formula; symmetry; case; method; remark; result
amorphous As38Ge9Sb23Te30; -; -; ML-r2SCAN+D3; a learned potential made the glass; predicted band gap excluding tail states 1.04 eV
Sr2ZrF8; Pnma; at 300 K; ML-DFT (r2SCAN); -; κ_L (isotopically pure) 1.80 W m⁻¹ K⁻¹